According to ML-r2SCAN, AgPtRhO$_4$ (Imma, no. 74) has a vibrational free energy (600 K) of -51 meV/atom.
According to ML-r2SCAN, Sc$_5$Zn$_6$Ir$_3$Rh$_2$ (Immm, no. 71) has an absorption of a small sphere in water (400 to 700 nm) of 15.2 μm²/μm³.
According to ML-r2SCAN+SOC, GaBr$_2$Cl (P6$_3$mc, no. 186) has a valence spin splitting of 0.69 meV.
At the ML-r2SCAN level, Nb3P6BO24 (R3) shows a mean phonon frequency of 527 cm-1.
At the ML-r2SCAN level, RbNa$_3$Li$_{12}$Hf$_4$O$_{16}$ (I4/m, no. 87) shows a highest phonon frequency of 749 cm-1.
At the ML-r2SCAN shifted to the HSE06 gap level, SrLa2MoO7 (P21/c) shows an onset of direct absorption at 1 per μm of 3.83 eV.
At the ML-r2SCAN level, the ZnP$_2$(103) surface (P4$_3$2$_1$2, no. 96) shows a tensile surface stress averaged over directions of 0.29 N/m.
According to ML-r2SCAN, Sr$_3$P$_3$N$_7$ (P2/c, no. 13) has a total infrared intensity of 15192 km/mol.
According to ML-r2SCAN+U, Gd4Mn3P2O12 (F222) (at 300 K) has a median free path (heat carriers) of 27.4 nm.
According to ML-r2SCAN+rVV10, FrTlSb (C2/m, no. 12) has a distance to the next valence band of 0.639 eV.
According to ML-r2SCAN+rVV10, KAgZnTe$_2$ (Pnma, no. 62) has a universal anisotropy index of 0.71.
At the ML-r2SCAN level, Te$_2$Sn$_3$Zn$_6$ (P$\bar{6}$2m, no. 189) shows a states at Fermi level of 0.204 per eV per atom.